* R-3m RbTbSe2(0001) on P42/mnm SnO2(100), fit 2: ML-r2SCAN+rVV10 with HSE06 band edges (remark: 4f levels left out) conduction band offset of RbTbSe₂ with respect to SnO₂ 2.97 eV